Predictions of a model fitted to DFT for materials that may not exist (not first-principles results):

ML-r²SCAN+rVV10 with HSE06 band edges run on single-layer WSSe (Se side down) contacted by Ru(0001) (remark: this method failed a lab check) finished: electron injection barrier = 1.0 eV